Estimates, from a fitted model

For each compound: ML-estimated bulk modulus [GPa]; ML-estimated formation enthalpy [eV/atom]; ML-estimated total thermal conductivity [W/(m K)]; ML-estimated highest optical phonon frequency [cm⁻¹]; ML-estimated atomic volume [Å³]
YbMn2P2: 73 -0.99 4.41 330 18.18
Tb2H2O7: 100 -2.18 2.59 2160 10.85
CaFeSbF: 65 -1.77 2.51 340 18.57
Tc2Pd3: 220 -0.03 48.3 235 14.40
BeF: 43 -2.44 28.0 811 10.45
Sb1.4As0.6: 42 -0.03 8.9 184 27.5
GeW3: 290 0.00 32.8 258 15.20
CuSb12Ir4: 110 -0.31 4.18 227 23.1
CoWAgO5: 90 -1.57 1.83 886 12.20
Al2Mo: 160 -0.29 9.4 412 14.99
Ca2NiRuO6: 160 -2.09 2.58 665 11.13
MoTa: 230 -0.19 114 224 16.64
Ca5(Gd7O13)2: 120 -3.65 1.94 631 14.39
P1 BaAl2In28: 42 -0.10 23.2 184 26.4
Ta3S6Se: 47 -1.09 3.95 417 20.3
BaTiV2Se8: 31 -1.04 0.66 373 25.3